EuRbAsS3 (space group P2_1/c) by ML-r2SCAN+rVV10 and HSE06 => ω_LO,max 380 1/cm
InBe2BAsSeS2 (space group P4_2), at 300 K by ML-r²SCAN => phonon frequency below which 90% of the heat is carried 139 1/cm